{"formula": "melt-quenched amorphous Ge23As21Se56 (at.%)", "xc": "ML-r2SCAN+D3", "remark": "a learned potential made the glass", "formation energy E_f [eV per atom]": -0.10}
{"formula": "F-43m GaP(110) on P2/c ScTaO4(010)", "xc": "ML-r2SCAN+rVV10 with HSE06 band edges", "band offset VBM(GaP) − VBM(ScTaO4) [eV]": 3.31}
{"formula": "YHCl2", "sg": "Pnma, orthorhombic", "xc": "ML-r2SCAN", "formation energy per atom [eV per atom]": -2.05}
{"formula": "Ti3TaC4", "sg": "Pm-3m, cubic", "xc": "ML-r2SCAN", "shear modulus of elasticity [GPa]": 218}